Pnma LaRhO3(110) on Pmn21 Cu2HgSiSe4(110)
functional: ML-r2SCAN+rVV10 with HSE06 band edges
band offset VBM(LaRhO₃) − VBM(Cu₂HgSiSe₄): -0.32 eV

hexagonal GaN(101̄0)/AgAlTe₂(101) interface
functional: ML-r2SCAN+rVV10 with HSE06 band edges
band offset VBM(GaN) − VBM(AgAlTe₂): -1.36 eV

ScTaO₄(010)/SrWO₄(112) interface
functional: ML-r2SCAN+rVV10 with HSE06 band edges
band offset VBM(ScTaO₄) − VBM(SrWO₄): 0.36 eV

InNbO₄(110)/cubic ZnS(111)A interface, lattice match 2
functional: ML-r2SCAN+rVV10 with HSE06 band edges
band offset VBM(InNbO₄) − VBM(ZnS): -2.05 eV

ZnIn₂Te₄(100)/BaCu₂O₂(001) interface
functional: ML-r2SCAN+rVV10 with HSE06 band edges
band offset VBM(ZnIn₂Te₄) − VBM(BaCu₂O₂): -0.24 eV

P4/nmm BiOI(001) on P-4m2 Ga2AsP(112) [zincblende (110)], fit 2
functional: ML-r2SCAN+rVV10 with HSE06 band edges
band offset VBM(BiOI) − VBM(Ga₂AsP): -1.75 eV

SrS(100)/TaON(111̄) interface
functional: ML-r2SCAN+rVV10 with HSE06 band edges
band offset VBM(SrS) − VBM(TaON): 1.13 eV

Pnma Tl2BeF4(001) on P2/c InVO4(010), fit 2
functional: ML-r2SCAN+rVV10 with HSE06 band edges
band offset VBM(Tl₂BeF₄) − VBM(InVO₄): -0.02 eV

NbRuSb(100)/BaSnO₃(110) interface
functional: ML-r2SCAN+rVV10 with HSE06 band edges
band offset VBM(NbRuSb) − VBM(BaSnO₃): 2.60 eV

KNdS₂(0001)/t-HfO₂(100) interface, lattice match 4
functional: ML-r2SCAN+rVV10 with HSE06 band edges
remark: 4f levels left out
band offset VBM(KNdS₂) − VBM(HfO₂): 2.88 eV

CuAlTe₂(110)/MgSc₂S₄(110) interface
functional: ML-r2SCAN+rVV10 with HSE06 band edges
band offset VBM(CuAlTe₂) − VBM(MgSc₂S₄): 1.81 eV

Ca₄Al₆O₁₃(100)/BaO₂(001) interface
functional: ML-r2SCAN+rVV10 with HSE06 band edges
band offset VBM(Ca₄Al₆O₁₃) − VBM(BaO₂): -1.14 eV

Si₂CN₄(100)/BaMgF₄(010) interface
functional: ML-r2SCAN+rVV10 with HSE06 band edges
band offset VBM(Si₂CN₄) − VBM(BaMgF₄): 3.64 eV

Pnma CaH2(001) on I-42d AgGaTe2(101)
functional: ML-r2SCAN+rVV10 with HSE06 band edges
band offset VBM(CaH₂) − VBM(AgGaTe₂): -1.35 eV

P3121 BeF2(10-10) on P63/mmc MoTe2(0001), fit 2
functional: ML-r2SCAN+rVV10 with HSE06 band edges
band offset VBM(BeF₂) − VBM(MoTe₂): -6.78 eV

MgI₂(0001)/Ge₂Sb₂Te₅(0001) interface
functional: ML-r2SCAN+rVV10 with HSE06 band edges
band offset VBM(MgI₂) − VBM(Ge₂Sb₂Te₅): -2.18 eV

rhombohedral InSe(0001)/CuGaS₂(110) interface
functional: ML-r2SCAN+rVV10 with HSE06 band edges
band offset VBM(InSe) − VBM(CuGaS₂): 0.27 eV

tetragonal GeO₂(101)/V₂O₅(001) interface
functional: ML-r2SCAN+rVV10 with HSE06 band edges
band offset VBM(GeO₂) − VBM(V₂O₅): 1.47 eV

F-43m CdTe(110) on Ibam SiSe2(010)
functional: ML-r2SCAN+rVV10 with HSE06 band edges
band offset VBM(CdTe) − VBM(SiSe₂): 0.89 eV

RbTmS₂(0001)/Si(100) interface
functional: ML-r2SCAN+rVV10 with HSE06 band edges
remark: 4f levels left out
band offset VBM(RbTmS₂) − VBM(Si): -0.04 eV

ThOTe(001)/Sb₂Te₃(0001) interface
functional: ML-r2SCAN+rVV10 with HSE06 band edges
band offset VBM(ThOTe) − VBM(Sb₂Te₃): -0.60 eV

Li₂O(111)/Na₂Te(110) interface
functional: ML-r2SCAN+rVV10 with HSE06 band edges
band offset VBM(Li₂O) − VBM(Na₂Te): -0.75 eV

ZnP₂(001)/Ca₃SnO(110) interface, lattice match 2
functional: ML-r2SCAN+rVV10 with HSE06 band edges
band offset VBM(ZnP₂) − VBM(Ca₃SnO): -1.79 eV

MgAl₂C₂(101̄1)/ZnAs₂(100) interface
functional: ML-r2SCAN+rVV10 with HSE06 band edges
band offset VBM(MgAl₂C₂) − VBM(ZnAs₂): -0.13 eV